Estimates, from a fitted model

# ML-estimated bandgap [eV]; ML-estimated static dielectric constant; ML-estimated bulk modulus B [gigapascals]; ML-estimated coefficient of thermal conductivity [W/(cm K)]; ML-estimated mean atomic volume [Å³]
La1.53Cr0.47O3 is 2.96, 20.4, 133, 0.023, 14.82
Na0.34K0.66AsSe2 is 1.91, 12.7, 17.4, 0.008, 28.6
Na1 P2 Pt1 Rb1 S7 is 2.07, 8.1, 17.5, 0.011, 25.0
Er4 Ge2 O7 S3 [I41/amd] is 3.36, 13.9, 122, 0.025, 14.79
SrCl1.96Br0.04 is 7.44, 7.1, 35.0, 0.018, 28.2
Cd2 Cs1 I3 is 3.05, 9.6, 12.6, 0.0030, 41.2
C0.96N0.04 is 2.09, 6.2, 125, 1.1, 8.88
Ge1 Nd2 S5 is 2.35, 16.3, 66, 0.014, 22.3
In0.1Ga0.9As is 1.26, 13.3, 72, 0.12, 23.1
Bi1.88Sb0.12Te2Se is 0.26, 94, 39.9, 0.008, 32.1
Na0.5Ge0.5Sn0.5Pb1.75S4 is 1.84, 33.6, 32.3, 0.0051, 25.0
Cs5P5C12 is 3.24, 5.7, 13.7, 0.022, 27.4
B8 Hg12 S58 Si17 is 2.91, 11.6, 34.5, 0.009, 21.4
Cl13 Cs1 Pt2 Rb4 is 2.09, 5.4, 13.4, 0.0066, 28.2
Sb0.1Bi1.9Te3 is 0.17, 134, 35.1, 0.013, 33.6
Cl3 La5 S9 Sb2 is 2.53, 16.8, 47.1, 0.009, 25.3
Ce2S0.1Te2.9 is 1.06, 19.9, 51, 0.008, 32.9
AsCs8N4Cl [Pbcn] is 1.48, 10.7, 15.9, 0.0064, 33.8
HgAl2O4 is 3.63, 10.5, 178, 0.046, 10.84
MnZn2S0.03O3.97 is 1.99, 13.3, 168, 0.032, 10.65
Ba0.02Sr0.98Ge2O5 is 4.57, 11.3, 134, 0.038, 12.01
Ag1 Se5 Tl3 is 0.81, 31.0, 30.0, 0.0039, 27.2
Nd2 O23 P6 Sr5 is 6.89, 10.0, 90, 0.014, 13.27
Cs1 Li2 Sb1 is 1.40, 12.7, 16.5, 0.018, 30.4
KH2Br3O9 [P1] is 5.13, 6.8, 18.2, 0.011, 14.47
EuBi3O6 is 2.36, 25.7, 75, 0.016, 16.27
Ba2NaTl0.06Cu2.94S5 is 0.46, 16.7, 50, 0.0073, 21.5
Bi1 Cs1 O2 is 2.90, 13.1, 24.2, 0.011, 23.7
MgBa(GeO2)2 is 3.06, 11.9, 60, 0.021, 16.29
Al1 Nd1 S2 Si1 is 1.36, 18.2, 67, 0.058, 21.4
H2 Li1 N3 O9 is 4.47, 5.3, 20.6, 0.017, 10.42
As2 Nb2 O11 Sr1 is 3.28, 20.3, 64, 0.020, 14.08